Machine-learning estimates, not calculations

When PtF4(010) (Fdd2) on top of Li2O(111) (Fm-3m) is calculated with surrogate r2SCAN+rVV10, the work of separation is 1.21 J/m².
We ran surrogate r2SCAN+rVV10 on Ta(100) (Im-3m) on top of GaSe(0001) (P6_3/mmc) (remark: this method failed a lab check: work of separation) and found that its work of separation is 2.05 J/m².
We ran surrogate r2SCAN+rVV10 on CuZn(110)/N-terminated Ta2N(0001) (remark: this method has passed no lab check, and failed one on pairs that react) and found that its work of separation is 1.84 J/m².
We ran surrogate r2SCAN+rVV10 on Sm(0001) (P6_3/mmc) on top of PdCu3(100) (Pm-3m) and found that its work of separation is 3.3 J/m².
We ran surrogate r2SCAN+rVV10 on KSmS2(0001) (R-3m) on top of Na3P(0001) (P6_3/mmc) and found that its work of separation is 0.58 J/m².
We ran surrogate r2SCAN+rVV10 on Au(111)/baddeleyite-structured HfO2(001) (remark: this method failed a lab check: a work of adhesion's change between two substrates) and found that its work of separation is 0.83 J/m².
We ran surrogate r2SCAN+rVV10 on Ni3P(101) (I-4) on top of Ti(0001) (P6_3/mmc) and found that its work of separation is 4.83 J/m².
When SrSn(010) (Cmcm) on top of Nb5N6(10-12) (P6_3/mcm) is calculated with surrogate r2SCAN+rVV10, the work of separation is 1.26 J/m².
When P63/mmc Ti2AlN(0001) on P63/mmc Pt2B(10-10) is calculated with surrogate r2SCAN+rVV10, the work of separation is 5.62 J/m².
When As2Se3(010) (P2_1/c) on top of KI(110) (Fm-3m) is calculated with surrogate r2SCAN+rVV10, the work of separation is 0.23 J/m².
When WN(10-10) (P-6m2) on top of YGe3(001) (Cmcm) is calculated with surrogate r2SCAN+rVV10, the work of separation is 1.36 J/m².
When Y4C5(010) (Pbam) on top of TiSi(001) (Pnma) is calculated with surrogate r2SCAN+rVV10, the work of separation is 3.83 J/m².
When Fm-3m PbSe(100) on Imma BaPbO3(001) is calculated with surrogate r2SCAN+rVV10, the work of separation is 0.96 J/m².
When Ag2O3(010) (Fdd2) on top of K3AuO(110) (Pm-3m) is calculated with surrogate r2SCAN+rVV10, the work of separation is 1.47 J/m².
When Pm-3m TmIn3(110) on Pm-3m TbZn(111) is calculated with surrogate r2SCAN+rVV10, the work of separation is 2.42 J/m².
When Fm-3m Rb2PtCl6(100) on I4/mmm Ba2ZrO4(001) is calculated with surrogate r2SCAN+rVV10, the work of separation is 0.24 J/m².
We ran surrogate r2SCAN+rVV10 on Pm-3m LaSn3(100) on P4/mmm FePt(101) and found that its work of separation is 2.66 J/m².
When Fm-3m TiN(100) on Fd-3m LiZn(110) is calculated with surrogate r2SCAN+rVV10, the work of separation is 1.3 J/m².
We ran surrogate r2SCAN+rVV10 on Zr(0001)/BeAl2O4(100) (remark: this method failed a lab check: a work of adhesion's change between two substrates) and found that its work of separation is 2.29 J/m².
We ran surrogate r2SCAN+rVV10 on Ir(001) on LaB6(111) (calcium hexaboride structure) (remark: this method has passed no lab check, and failed one on pairs that react) and found that its work of separation is 3.62 J/m².
When Pd2Ge(11-21) (P-62m) on top of V(110) (Im-3m) is calculated with surrogate r2SCAN+rVV10, the work of separation is 4.13 J/m².
We ran surrogate r2SCAN+rVV10 on CuAu(101)/YF3(111) (remark: this method failed a lab check: a work of adhesion's change between two substrates) and found that its work of separation is 0.51 J/m².
When K(110) (Im-3m) on top of NdGa2(0001) (P6/mmm) is calculated with surrogate r2SCAN+rVV10, the work of separation is 1.04 J/m².
We ran surrogate r2SCAN+rVV10 on P213 ZrOS(100) on P63/mmc MoTe2(0001) and found that its work of separation is 0.52 J/m².